1. Ho1 O1 P1 Zn1 (space group R-3m): ML-r2SCAN+U static dielectric constant 17
2. Al3 Fe2 Pd3 Y3 (space group P-1): ML-r2SCAN meta-GGA formation energy -0.6 eV/atom
3. Ba4 Ge1 O1 (space group Cmcm), neutral missing barium atom (v_Ba), Ba-rich: ML-r2SCAN meta-GGA formation energy 0.8 eV
4. Mo1 Si1 Zr2 (space group P4/mmm): ML-DFT (PBEsol) phonon-limited resistivity at 300 K 30 μΩ cm